Surrogate-model predictions

surrogate r²SCAN+rVV10 predicts that rhombohedral Zr<sub>3</sub>O(0001)/fcc Pd(111) has a work of separation of 5.27 J/m².
surrogate r²SCAN+rVV10 predicts that the Cr(110)/B-terminated TiB<sub>2</sub>(0001) (aluminium diboride type) interface (remark: this method has passed no lab check, and failed one on pairs that react) has a work of separation of 5.52 J/m².
surrogate r²SCAN+rVV10 predicts that the Nb(110)/C(110) (diamond structure) interface (remark: this method failed its lab check) has a work of separation of 5.67 J/m².
surrogate r²SCAN+rVV10 predicts that cubic ZrB<sub>12</sub>(111)/cubic MgAu(111) has a work of separation of 2.64 J/m².
surrogate r²SCAN+rVV10 gives Fm-3m ZrB12(100) on Fd-3m TiW(100) [bcc (100)] a work of separation of 5.32 J/m².
surrogate r²SCAN+rVV10 gives fcc Ac(111)/cubic ZnSe(110) (remark: this method failed a lab check: work of separation) a work of separation of 1.44 J/m².
surrogate r²SCAN+rVV10 predicts that α-Po(100)/hexagonal CdSe(11-20) (remark: this method failed a lab check: work of separation) has a work of separation of 0.4 J/m².
surrogate r²SCAN+rVV10 predicts that tetragonal CuMnAs(001)/orthorhombic Bi<sub>2</sub>GeO<sub>5</sub>(100) (remark: this method failed a lab check: work of separation) has a work of separation of 1.61 J/m².
surrogate r²SCAN+rVV10 predicts that tetragonal Ni<sub>2</sub>B(101)/orthorhombic BaBr<sub>2</sub>(001) (remark: this method failed a lab check: work of separation) has a work of separation of 0.77 J/m².
surrogate r²SCAN+rVV10 predicts that the Na(110)/PbF<sub>2</sub>(110) (fluorite type) interface (remark: this method failed a lab check: a work of adhesion's change between two substrates) has a work of separation of 0.6 J/m².
surrogate r²SCAN+rVV10 gives fcc Cu(110)/tetragonal V<sub>3</sub>B<sub>2</sub>(100) a work of separation of 4.26 J/m².
surrogate r²SCAN+rVV10 gives rhombohedral KYS<sub>2</sub>(0001)/orthorhombic CaBr<sub>2</sub>(010) a work of separation of 0.13 J/m².
surrogate r²SCAN+rVV10 gives Fm-3m GdSb(100) on R32 Ni3S2(10-11) a work of separation of 1.55 J/m².
surrogate r²SCAN+rVV10 predicts that Fm-3m TaN(100) on Fm-3m CaS(100) (remark: this method failed a lab check: work of separation) has a work of separation of 0.83 J/m².
surrogate r²SCAN+rVV10 gives the Fe(110)/Ti-terminated Ti<sub>2</sub>GaC(0001) (211 MAX type) interface (remark: this method has passed no lab check, and failed one on pairs that react) a work of separation of 4.83 J/m².
surrogate r²SCAN+rVV10 predicts that hexagonal Ru(0001)/hexagonal Zr(10-11) has a work of separation of 5.05 J/m².